Learned estimates of DFT results for possibly hypothetical materials (not calculations).

Crystal & Symmetry & Functional & Result \\
\hline
Zn$_4$P$_2$Se & Cmcm & ML-r2SCAN shifted to the HSE06 gap & α at 589 nm (direct transitions only) 1 per μm \\
CsGdCdI6 & P312 & ML-r2SCAN+U+rVV10 shifted to the HSE06 gap & refractive index n$_c$ at 589 nm 1.9 \\
SrBi$_5$O$_8$ & C2/m & ML-r²SCAN & ratio of absorption cross-section to particle volume for a small sphere suspended in water at wavelengths of 400 to 700 nm 3.8 μm²/μm³ \\
KSb(SO$_4$)$_2$ & P2$_1$/c & ML-r2SCAN shifted to the HSE06 gap & Abbe number 42 \\